Estimates, from a fitted model

ML-estimated C_33 [GPa]:
MgSe2: 100
Ga9Al4N13: 380
K3LiCr2O8: 56
YRhCa5: 45
HN3: 21
SbB2Mo5: 350
ScSrClF4: 100
SnAs3: 50
Ca2PdGe2.91Si0.09: 80
CaH2S2: 26